These calculated values have been blurred a little, so none is exact.

For the (Ta(Hf)–Sc(Hf)) defect complex in HfO4Zr (Pc, monoclinic, ordered alloy), the transition level above valence band (+1/0) expected from approximate DFT-r2SCAN is -0.38 eV.
The predicted transition level above valence band (-1/-2) for the (W(Hf)–La(Hf)) defect complex in HfO4Zr (Pc, monoclinic, ordered alloy), using approximate PBE0, is 4.93 eV.
We report the approximate DFT-HSE06 transition level above valence band (0/-1) for the (v(Ga)–Ge(Ga)) defect complex in GaN as 2.02 eV.
For the (v(In)–N(O)) defect complex in GaInO4Zn (P2/m, monoclinic, ordered alloy), the transition level above valence band (0/-3) expected from approximate DFT-r2SCAN is 1.1 eV.
The table lists the approximate PBE0 transition level above valence band (-1/-2) for the (v(O)–v(Al)) defect complex in theta-Al2O3 as 5.72 eV.
The transition level above valence band (0/-1) that approximate PBE0 assigns to the (v(B)–C(B)) defect complex in h-BN (P63/mmc, hexagonal) is 3.08 eV.
For the transition level above valence band (0/-1) of the (v(Zr)–Ta(Hf)) defect complex in HfO4Zr (Pc, monoclinic, ordered alloy) (remark: the host may rearrange around Ta_Hf–v_Zr(0); Ta_Hf–v_Zr can rearrange into a lower defect), approximate DFT-HSE06 yields about 1.8 eV.
Approximate DFT-r2SCAN predicts the transition level above valence band (0/-1) for the (Zn(Al)–La(Al)) defect complex in corundum (Al2O3) to be 1.06 eV.
For the (O(i)–Y(La)) defect complex in hexagonal La2O3, the transition level above valence band (+2/0) at the approximate DFT-r2SCAN level of theory is 0.1 eV.
